Surrogate-model predictions

{"formula": "HfO2", "sg": "Pca21", "case": "nearest-neighbour configuration of Mg substituting for Hf and one Cu atom in an interstitial position", "xc": "estimated HSE06", "remark": "shallow levels aren't counted", "-1/-3 level relative to the VBM [eV]": 5.37}
{"formula": "zinc-blende BN", "case": "one Be atom in place of a host B atom immediately neighbouring Zr occupying one B site", "xc": "estimated HSE06", "binding energy (positive if they attract) (Fermi level at the conduction band's bottom) [eV]": -0.31}
{"formula": "4H-SiC", "case": "Al_C-As_Si pair", "xc": "ML-predicted HSE06", "energy gain upon Al_C(-1) + As_Si(+1) → Al_C–As_Si(0) [eV]": 1.18}
{"formula": "silicon", "case": "nearest-neighbour configuration of the Na interstitial and a single Se atom replacing Si", "xc": "surrogate HSE06", "binding energy evaluated at the valence band's top [eV]": -0.75}
{"formula": "β-Ga2O3", "case": "complex of a Be atom occupying a Ga site and a Be_i interstitial", "xc": "ML-HSE06", "fixed-charge binding energy for Be_Ga(-1) + Be_i(+2) → Be_Ga–Be_i(+1) [eV]": 1.77}
{"formula": "monoclinic ZrO2", "sg": "P21/c", "case": "N_O substitution next to a Na_Zr substitution", "xc": "ML-HSE06", "pair binding energy (N_O(+4) + Na_Zr(+1) → N_O–Na_Zr(+5)) [eV]": 2.57}
{"formula": "θ-Al2O3", "case": "interstitial Mn atom paired with Sc substituting for Al at nearest-neighbour distance", "xc": "ML-estimated HSE06", "complex binding energy for total charge -1 [eV]": 0.57}
{"formula": "wurtzite GaN", "sg": "P63mc", "case": "nearest-neighbor pair of a Be interstitial and a Be atom at an interstitial site", "xc": "ML-predicted HSE06", "remark": "shallow levels aren't counted", "+2/+1 ionization level above the VBM [eV]": 3.04}
{"formula": "2H-WS2", "sg": "P63/mmc", "case": "In on W's site next to Mo on W's site", "xc": "estimated HSE06", "binding energy evaluated at mid-gap [eV]": -0.16}
{"formula": "c-In2O3", "case": "Li on In's site next to Se on O's site", "xc": "ML-estimated HSE06", "binding energy evaluated at mid-gap [eV]": 3.83}